Ti2Mo2Ni (I4/mmm) by ML-r2SCAN meta-GGA => plasma frequency 4.19 eV
amorphous Ga–Si–H (33 at.% Ga, 33 at.% Si and 34 at.% H, ρ = 2.087 g/cm³) by ML-r2SCAN meta-GGA (remark: a learned potential made the glass) => low-frequency dielectric constant 15.0
tetragonal YbBi2O4Br (#123) by ML-r2SCAN and PBEsol+U => total (electronic + ionic) dielectric constant 23.9
Mg(10-10) contact to GaS monolayer by ML-r2SCAN+rVV10 with HSE06 band edges (remark: this method failed a lab check) => φBn 0.35 eV
hexagonal AuPt5 (0001) surface (#189) by ML-r2SCAN meta-GGA => meta-GGA (r2SCAN) adsorption energy for *H -0.58 eV
amorphous In–Ge–Sb–Se (13 at.% In, 21 at.% Ge, 28 at.% Sb and 38 at.% Se) by ML-r2SCAN+rVV10 (remark: a learned potential made the glass) => mass density 5.49 g/cm^3
monoclinic TeSe5 (#5), F substituting for Se (F_Se) by ML-HSE06 hybrid DFT (remark: further charges may be stable) => (-1/0) charge transition level above the VBM 0.89 eV
Zr5TiNb6N10 (P1) by ML-r2SCAN meta-GGA => G-modulus 151 GPa
amorphous Al-Si-Zr-O-N (cation ratio Al:Si:Zr = 71:20:9, N/(N+O) = 0.35) by ML-r2SCAN+rVV10 (remark: a learned potential made the glass) => formation energy E_f -2.49 eV/atom
tetragonal yttrium orthoarsenate (#141) by ML-r2SCANh => optical dielectric constant 3.21
orthorhombic RbRaPS4 (100) surface (#62) by ML-r2SCAN+rVV10 => surface formation energy 0.35 J/m^2
rhombohedral Sc2GeS5 (#155) by ML-r2SCAN meta-GGA => G-modulus 20.0 GPa
Ca0.5Pb0.5SnO3/Ca0.5Pb0.5Hf0.5Ti0.5O3 on PrScO3(001) by an ML model of a dielectric-dependent hybrid+SOC (remark: this method failed a lab check) => ΔEc (Ca0.5Pb0.5Hf0.5Ti0.5O3 relative to Ca0.5Pb0.5SnO3) 0.26 eV
tetragonal NdZnGa3 (001) surface (#119) by ML-r2SCAN meta-GGA => electron work function 3.90 eV
monoclinic CePd3As2 (11-1) surface (#12) by ML-r2SCAN meta-GGA => electron work function 3.76 eV
amorphous Sb6As8Si3S74Se9 by an ML model of a learned potential => mass density 2.63 g/cm^3
cubic Rb2Se(111) with a tetragonal AlGaAs2(112) [zincblende (110)] overlayer by ML-r2SCAN+rVV10 with HSE06 band edges => ΔEv (AlGaAs2 relative to Rb2Se) -0.97 eV
Mn3Cr2Co4MoIr2 (P-6m2) by ML-r2SCAN meta-GGA => estimated band gap 0.00 eV
I41/amd Sn(101) on Pnma SrSnO3(010) by ML-r2SCAN+rVV10 with HSE06 band edges (remark: this method failed a lab check) => φBn 0.45 eV
TeO2(101)–CoAl(110) interface by ML-r2SCAN+rVV10 with HSE06 band edges => φBn 1.71 eV
HoErO2F2 (Pm), at 300 K by ML-r2SCAN+U => lattice contribution to thermal conductivity in the isotopically pure limit 6.3 W m-1 K-1
Pd2Ge/Si(001) by ML-r2SCAN meta-GGA => interfacial energy σ 0.53 J/m^2
In2Ga3O6N (Imm2) by ML-r2SCAN meta-GGA => estimated band gap 1.53 eV
In0.25Al0.1875Ga0.5625As/Ge0.9375Sn0.0625 on Si0.25Ge0.75(001) by ML-HSE06+SOC (remark: this method failed a lab check) => ΔEc (Ge0.9375Sn0.0625 relative to In0.25Al0.1875Ga0.5625As) 0.00 eV